Surrogate-model predictions

We ran surrogate HSE on Cl_i-Co_i in silicon (remark: shallow levels aren't counted) and found that its double donor level (+/2+) above Ev is 0.57 eV.
When O hopping between interstitial positions in 3C-silicon carbide [#216] (doubly negative) is calculated with ML-estimated HSE, the migration barrier is 3.1 eV.
When Al on Hf's site next to O on Hf's site in HfO2 [Pca21] is calculated with ML-estimated HSE, the association energy for Al_Hf⁻ + O_Hf⁺ ⇌ (Al_Hf–O_Hf)⁰ (> 0 is attractive) is 0.87 eV.
We ran ML-HSE on Nb_B-S_As in cubic boron arsenide [#216] and found that its association energy for Fermi energy at mid-gap (> 0 is attractive) is 0.67 eV.
We ran ML-estimated r²SCAN on Mn hopping between interstitial positions in orthorhombic disilicon dinitride oxide [#36] (triply positive) and found that its migration barrier is 0.56 eV.
We ran ML-predicted HSE on Na on Zr's site next to S on O's site in HfZrO4 [Pc] (an ordered alloy) (remark: shallow levels aren't counted) and found that its transition level (3+/5+) above Ev is 1.23 eV.
When O_C-Ni_i in diamond (carbon) is calculated with ML-HSE, the association energy for O_C⁰ + Ni_i⁰ ⇌ (O_C–Ni_i)⁰ (> 0 is attractive) is 2.72 eV.
We ran ML-HSE on Se_P-Cr_i in gallium phosphide (remark: shallow levels aren't counted) and found that its donor level (0/+) above Ev is 1.87 eV.
We ran ML-estimated HSE on a vacancy of Al next to a vacancy of Al in α-Al2O3 [R-3c] and found that its association energy for V_Al⁺ + V_Al⁺ ⇌ (V_Al–V_Al)²⁺ (> 0 is attractive) is 0.97 eV.
We ran ML-predicted HSE on S_O-N_i in alpha-tin monoxide and found that its association energy for S_O⁰ + N_i⁻ ⇌ (S_O–N_i)⁻ (> 0 is attractive) is 0.03 eV.
When Ti_Al-C_i in aluminum nitride is calculated with ML-HSE (remark: shallow levels aren't counted), the double donor level (+/2+) above Ev is 1.39 eV.
We ran estimated HSE on interstitial F next to interstitial H in zinc-blende GaAs [F-43m] and found that its association energy for neutral pair from neutral constituents (> 0 is attractive) is 2.2 eV.
We ran ML-HSE on Cu_i-Fe_i in fluorite ceria (remark: shallow levels aren't counted) and found that its transition level (3+/4+) below Ec is 2.04 eV.
We ran surrogate r²SCAN on Ba hopping between interstitial positions in hexagonal lanthanum oxide [#164] (doubly positive) and found that its migration barrier is 1.42 eV.
When Na_In-Sn_In in bixbyite indium oxide [#206] is calculated with surrogate HSE, the association energy for Na_In²⁻ + Sn_In⁺ ⇌ (Na_In–Sn_In)⁻ (> 0 is attractive) is 0.89 eV.
We ran surrogate HSE on Se_O-Zn_Zr in monoclinic zirconia [#14] and found that its association energy for Fermi level at the host's own trapped hole's level (> 0 is attractive) is 2.37 eV.